Within ML-r2SCAN meta-GGA, NiCu2Pt intermetallic (space group I-4m2, no. 119) is found to have a resistivity–mean free path product (ρλ) of 9.1 ×10⁻¹⁶ Ω m².
CuZnSn intermetallic (space group F-43m, no. 216) was studied in ML-r2SCAN meta-GGA, where its resistivity–mean free path product (ρλ) equals 9.1 ×10⁻¹⁶ Ω m².
Sc6RhPt intermetallic (space group P-31c, no. 163) was studied in ML-r2SCAN meta-GGA, where its resistivity–mean free path product (ρλ) equals 34.4 ×10⁻¹⁶ Ω m².
InMg6Si (space group Cmmm) was studied in ML-r2SCAN meta-GGA, where its resistivity–mean free path product (ρλ) equals 14.0 ×10⁻¹⁶ Ω m².
indium titanium telluride (InTiTe2) (space group R-3m, no. 166) was studied in ML-r2SCAN+rVV10, where its resistivity–mean free path product (ρλ) equals 29.5 ×10⁻¹⁶ Ω m².
Within ML-r2SCAN meta-GGA, La2Fe3Ga9 intermetallic (space group Cmcm, no. 63) is found to have a resistivity–mean free path product (ρλ) of 34.3 ×10⁻¹⁶ Ω m².
Within ML-r2SCAN meta-GGA, scandium tantalum indium carbide (ScTa2InC) (space group P4/mmm, no. 123) is found to have a resistivity–mean free path product (ρλ) of 23.3 ×10⁻¹⁶ Ω m².
Within ML-r2SCAN meta-GGA, ScPd3Ga intermetallic (space group Cmcm, no. 63) is found to have a resistivity–mean free path product (ρλ) of 13.6 ×10⁻¹⁶ Ω m².